ML estimates (not first-principles results).

| crystal | symmetry | method | surface energy per unit area [J/m^2] |
|---|---|---|---|
| Na2MgCl4 (100) | No. 227 | ML-r2SCAN+rVV10 | 0.3 |
| Ag3Sb7Pb3Au2 (103) | No. 139 | ML-r2SCAN+rVV10 | 0.6 |